# Predictions of a model fitted to DFT for real and hypothetical materials (not first-principles results)

ML-r2SCAN+D3 gives amorphous As$_{16}$Ge$_{37}$Se$_{34}$Si$_{13}$ (remark: a learned potential made the glass) a predicted electronic gap not counting tail states of 1.36 eV. ML-HSE06 predicts that Ca3NiV12O32 (C2/m) has a clamped-ion dielectric permittivity ε(∞) of 4.36. ML-r²SCAN predicts that Tl$_2$HgSnSe$_4$(102) surface (I$\bar{4}$2m, No. 121) has an E$_{vac}$ − E$_{VBM}$ of 5.13 eV. ML-r²SCAN predicts that NaLa$_2$SbO$_6$ (R$\bar{3}$, No. 148) has an enthalpy of formation of -2.80 eV atom⁻¹. ML-r²SCAN gives ScHf$_2$Zn$_2$ (Cmcm, No. 63) an unscreened plasma frequency of 2.79 eV. ML-r2SCAN+rVV10 with HSE06 band edges gives a film of SiTe$_2$(01$\bar{1}$1) on Li$_3$NbO$_4$(100) (remark: this method failed a lab check) an n-SBH of 2.73 eV. ML-r²SCAN gives Sr$_2$Rh$_2$Ga$_3$(40$\bar{3}$) surface (C2/m, No. 12) a r²SCAN ΔE$_{ads}$(H) of -0.57 eV. ML-r²SCAN gives Na$_2$Cd$_3$SiO$_6$ (C2/m, No. 12) an enthalpy of formation of -1.78 eV atom⁻¹. ML-r2SCAN with HSE06 band edges predicts that Cu on the Pd site in roterbärite (BiCuPdSe$_3$) (remark: further charges may be stable) has an acceptor level (0/-1) above E$_v$ of 0.83 eV. ML-r²SCAN predicts that MgMnPd$_2$F$_6$ (Fm$\bar{3}$m, No. 225) has an electron effective mass m* of 1.08 m_e. an ML model of a learned potential gives amorphous Ga$_7$Ge$_{33}$S$_{60}$ a mass per unit volume of 3.14 g/cm^3. ML-B3LYP predicts that NaVMoO$_6$ (P1, No. 1) has a predicted band gap of 3.94 eV. ML-r²SCAN gives Ca$_2$OTe (P4/nmm, No. 129) a predicted band gap of 2.34 eV. ML-r²SCAN gives Co$_4$Ag$_2$SnPd$_2$Rh (P1, No. 1) an enthalpy of formation of 0.02 eV atom⁻¹. an ML model of a learned potential gives amorphous As$_{17}$Ga$_{13}$Se$_{70}$ a mass per unit volume of 4.36 g/cm^3. ML-r²SCAN predicts that amorphous As90Mg10 oxide (remark: a learned potential made the glass) has a predicted gap with tail states of 3.16 eV.